These calculated values have been blurred a little, so none is exact.

As for F on O's site next to interstitial O in hexagonal La2O3 (P-3m1) (remark: the host may rearrange around F_O–O_i(0); a level of F_O(0) may be missing), the Eb for neutral defects (energy cost of separating the pair) with approximate HSE06 comes out at 2.02 eV.
Within the approximate HSE06 approximation, the Eb for neutral defects (energy cost of separating the pair) for interstitial lithium paired with a beryllium substitutional on gallium in gallium mononitride takes the value about 3.7 eV.
In the approximate HSE06 description of B on C's site next to Si on C's site in C (Fd-3m), the Eb for neutral defects (energy cost of separating the pair) is 0.78 eV.
Here the Eb for neutral defects (energy cost of separating the pair) for a magnesium substitutional on hafnium paired with a fluorine substitutional on oxygen in hafnium(IV) oxide (No. 29) (remark: the host may rearrange around Mg_Hf(0)) is given by approximate HSE06 as about 5.2 eV.
Our approximate HSE06 estimate of the Eb for neutral defects (energy cost of separating the pair) for Al on Sn's site next to Ga on Sn's site in rutile SnO2 (P42/mnm) (remark: the host may rearrange around Al_Sn–Ga_Sn(0)) is about 0.42 eV.
For a silicon substitutional on boron paired with a boron-on-nitrogen antisite defect in hexagonal boron nitride, the Eb for neutral defects (energy cost of separating the pair) at the approximate HSE06 level of theory is about 1.97 eV.
System: substitutional tin paired with substitutional germanium in elemental silicon; functional: approximate HSE06; Eb for neutral defects (energy cost of separating the pair): 0.13 eV.
The short answer is that the approximate HSE06 Eb for neutral defects (energy cost of separating the pair) for interstitial hydrogen paired with a magnesium substitutional on scandium in cubic scandium sesquioxide (No. 206) is about 5.10 eV.
For the Eb for neutral defects (energy cost of separating the pair) of a silicon substitutional on gallium paired with a silicon substitutional on gallium in gallium monoarsenide, approximate HSE06 yields -0.3 eV.
For a chlorine substitutional on tellurium paired with a silver substitutional on cadmium in cadmium(II) telluride, the Eb for neutral defects (energy cost of separating the pair) at the approximate HSE06 level of theory is about 1.76 eV.
For a sulfur substitutional on nitrogen paired with a carbon substitutional on nitrogen in boron nitride (No. 216), approximate HSE06 gives the Eb for neutral defects (energy cost of separating the pair) as about 5.29 eV.
The approximate HSE06 Eb for neutral defects (energy cost of separating the pair) for Sn on Si's site next to interstitial Ni in diamond cubic Si (Fd-3m) (remark: Sn_Si–Ni_i(0) is lower with its parts further apart) is about -0.2 eV.
The entry for a germanium substitutional on aluminum paired with a carbon substitutional on oxygen in corundum (aluminum(III) oxide) records the approximate HSE06 Eb for neutral defects (energy cost of separating the pair) as 4.02 eV.
For a calcium substitutional on yttrium paired with an aluminum substitutional on yttrium in cubic yttrium sesquioxide (No. 206), approximate HSE06 gives the Eb for neutral defects (energy cost of separating the pair) as about 1.05 eV.
The approximate HSE06 number for the Eb for neutral defects (energy cost of separating the pair) of a silicon substitutional on indium paired with a selenium substitutional on phosphorus in indium monophosphide is -0.1 eV.
What does approximate HSE06 give for the Eb for neutral defects (energy cost of separating the pair) of a tantalum substitutional on tin paired with a gallium substitutional on tin in cassiterite (tin(IV) oxide)? about 2.6 eV.
Within approximate HSE06, the Eb for neutral defects (energy cost of separating the pair) for Ti on In's site next to interstitial H in bixbyite In2O3 (Ia-3) comes to 0.0 eV.
